Surrogate-model predictions

Fd-3m LuRh2(110) on Fd-3m LiGa(100)
functional: surrogate r²SCAN+rVV10
work of separation W<sub>sep</sub>: 3.1 J m⁻²

Fm-3m PtIn2(111) on Fm-3m SrF2(110)
functional: surrogate r²SCAN+rVV10
remark: this method failed a lab check: work of separation
work of separation W<sub>sep</sub>: 0.61 J m⁻²

tetragonal NbRu(101)/hexagonal MgTe(10-10) stack
functional: surrogate r²SCAN+rVV10
remark: this method failed a lab check: work of separation
work of separation W<sub>sep</sub>: 1.55 J m⁻²

kesterite-type Cu<sub>2</sub>ZnSnS<sub>4</sub>(100)/cubic antiperovskite K<sub>3</sub>OI(100) stack
functional: surrogate r²SCAN+rVV10
work of separation W<sub>sep</sub>: 1.18 J m⁻²

orthorhombic PtF<sub>4</sub>(100)/tetragonal LaOCl(001) stack
functional: surrogate r²SCAN+rVV10
work of separation W<sub>sep</sub>: 1.03 J m⁻²

Zr(0001) bonded to Nb<sub>2</sub>C(01−11)
functional: surrogate r²SCAN+rVV10
remark: this method has passed no lab check, and failed one on pairs that react
work of separation W<sub>sep</sub>: 4.02 J m⁻²

I4/mcm Mo5Si3(100) on P42/mnm MgTa2O6(100)
functional: surrogate r²SCAN+rVV10
remark: this method failed a lab check: work of separation
work of separation W<sub>sep</sub>: 1.33 J m⁻²

orthorhombic Cu<sub>2</sub>SnTe<sub>3</sub>(010)/tetragonal PrSF(001) stack
functional: surrogate r²SCAN+rVV10
remark: this method failed a lab check: work of separation
work of separation W<sub>sep</sub>: 0.33 J m⁻²